# ML estimates (not calculations)

When cubic FeCo(110) on top of monoclinic Cu₂SiSe₃(010) is calculated with ML-r2SCAN+rVV10 with HSE06 band edges (remark: this method failed a lab check), the electron injection barrier is 0.45 eV.
We ran ML-r2SCAN+rVV10 with HSE06 band edges on rhombohedral MoB₂(101̄4) on top of rhombohedral RhF₃(101̄4) (remark: this method failed a lab check) and found that its electron injection barrier is 1.53 eV.
When P-3m1 ZrTe2(0001) on F-43m AlSb(111)B, fit 2 is calculated with ML-r2SCAN+rVV10 with HSE06 band edges (remark: this method failed a lab check), the electron injection barrier is 1.48 eV.
When hexagonal Co(0001) on top of cubic InP(110) is calculated with ML-r2SCAN+rVV10 with HSE06 band edges (remark: this method failed a lab check), the electron injection barrier is 0.14 eV.
We ran ML-r2SCAN+rVV10 with HSE06 band edges on cubic V₃Sn(111) on top of trigonal La₂O₃(0001), fit 2 (remark: this method failed a lab check) and found that its electron injection barrier is 1.20 eV.
We ran ML-r2SCAN+rVV10 with HSE06 band edges on ε-Cu₁₅Si₄(110) on top of rock-salt MgO(100) (remark: this method failed a lab check) and found that its electron injection barrier is 3.14 eV.
When cubic Sc₃InN(111) on top of trigonal CaMg₂As₂(0001) is calculated with ML-r2SCAN+rVV10 with HSE06 band edges (remark: this method failed a lab check), the electron injection barrier is 0.57 eV.
We ran ML-r2SCAN+rVV10 with HSE06 band edges on Cmcm Pd3S(001) on P63mc GaN(11-20) (remark: this method failed a lab check) and found that its electron injection barrier is 1.51 eV.
We ran ML-r2SCAN+rVV10 with HSE06 band edges on I4/mmm Hf3Te2(001) on Fm-3m Rb2O(111) (remark: this method failed a lab check) and found that its electron injection barrier is 2.04 eV.
We ran ML-r2SCAN+rVV10 with HSE06 band edges on tetragonal PdHg(101) on top of orthorhombic BiF₃(100) (remark: this method failed a lab check) and found that its electron injection barrier is 1.77 eV.
When orthorhombic TiSi(110) on top of β-ZrMo₂O₈(001) is calculated with ML-r2SCAN+rVV10 with HSE06 band edges (remark: this method failed a lab check), the electron injection barrier is 0.46 eV.
When tetragonal Nb₃Si₂(111) on top of rhombohedral MgPdF₆(213̄2̄), fit 2 is calculated with ML-r2SCAN+rVV10 with HSE06 band edges (remark: this method failed a lab check), the electron injection barrier is 0.79 eV.
We ran ML-r2SCAN+rVV10 with HSE06 band edges on AlB2-type ThNi₂(0001) on top of hexagonal Ba₄Ta₂O₉(0001) (remark: this method failed a lab check) and found that its electron injection barrier is 3.02 eV.
We ran ML-r2SCAN+rVV10 with HSE06 band edges on anti-ThCr2Si2-type Gd₂BiO₂(001) on top of tetragonal Ba₃In₂O₆(001) (remark: this method failed a lab check; 4f levels left out) and found that its electron injection barrier is -0.51 eV.
We ran ML-r2SCAN+rVV10 with HSE06 band edges on orthorhombic ZrPtGe(001) on top of rhombohedral GeSb₂Te₄(0001) (remark: this method failed a lab check) and found that its electron injection barrier is -0.05 eV.
When cubic CoSi₂(111) on top of tetragonal BaTiO₃(110) is calculated with ML-r2SCAN+rVV10 with HSE06 band edges (remark: this method failed a lab check), the electron injection barrier is -0.03 eV.
We ran ML-r2SCAN+rVV10 with HSE06 band edges on bcc Na(111) on top of hexagonal BN(0001), fit 2 (remark: this method failed a lab check) and found that its electron injection barrier is 0.88 eV.
When α-Th(100) on top of cubic ZrO₂(111) is calculated with ML-r2SCAN+rVV10 with HSE06 band edges (remark: this method failed a lab check), the electron injection barrier is 0.73 eV.
When B2 TbMg(110) on top of NaCl-type LiH(100) is calculated with ML-r2SCAN+rVV10 with HSE06 band edges (remark: this method failed a lab check; 4f levels left out), the electron injection barrier is 0.87 eV.
We ran ML-r2SCAN+rVV10 with HSE06 band edges on cubic Ca(110) on top of tetragonal SnO(001) (remark: this method failed a lab check) and found that its electron injection barrier is -0.26 eV.
When bcc Mo(100) on top of wurtz-stannite Cu₂MgSiS₄(110) is calculated with ML-r2SCAN+rVV10 with HSE06 band edges (remark: this method failed a lab check), the electron injection barrier is 1.60 eV.
We ran ML-r2SCAN+rVV10 with HSE06 band edges on B2 PrMg(110) on top of orthorhombic TlF₃(010) (remark: this method failed a lab check; 4f levels left out) and found that its electron injection barrier is -0.69 eV.
We ran ML-r2SCAN+rVV10 with HSE06 band edges on Fm-3m NbN(100) on F-43m ZnSe(100), fit 2 (remark: this method failed a lab check) and found that its electron injection barrier is 0.51 eV.
When face-centered cubic Ag(110) on top of cubic PbSe(100) is calculated with ML-r2SCAN+rVV10 with HSE06 band edges (remark: this method failed a lab check), the electron injection barrier is -0.29 eV.
When β-Mo₂N(100) on top of cubic BaS(100) is calculated with ML-r2SCAN+rVV10 with HSE06 band edges (remark: this method failed a lab check), the electron injection barrier is 0.30 eV.
We ran ML-r2SCAN+rVV10 with HSE06 band edges on P42/mnm RuO2(110) on C2/c SrSiO3(11-1) (remark: this method failed a lab check) and found that its electron injection barrier is 3.54 eV.
When orthorhombic CuTe(001) on top of cubic BaF₂(111), fit 2 is calculated with ML-r2SCAN+rVV10 with HSE06 band edges (remark: this method failed a lab check), the electron injection barrier is 4.59 eV.
We ran ML-r2SCAN+rVV10 with HSE06 band edges on Fm-3m Ir2P(110) on F-43m GaP(110) (remark: this method failed a lab check) and found that its electron injection barrier is 1.13 eV.
We ran ML-r2SCAN+rVV10 with HSE06 band edges on tetragonal FeNi(100) on top of rock-salt MgO(100), fit 2 (remark: this method failed a lab check) and found that its electron injection barrier is 2.93 eV.
We ran ML-r2SCAN+rVV10 with HSE06 band edges on P6/mmm TaB2(10-11) on R3m InGaZnO4(11-20) (remark: this method failed a lab check) and found that its electron injection barrier is 0.03 eV.
We ran ML-r2SCAN+rVV10 with HSE06 band edges on hexagonal Co(0001) on top of tetragonal ZnSiAs₂(110) (remark: this method failed a lab check) and found that its electron injection barrier is 0.84 eV.
We ran ML-r2SCAN+rVV10 with HSE06 band edges on cubic LaPt₂(111) on top of tetragonal CuBSe₂(110) (remark: this method failed a lab check) and found that its electron injection barrier is 1.37 eV.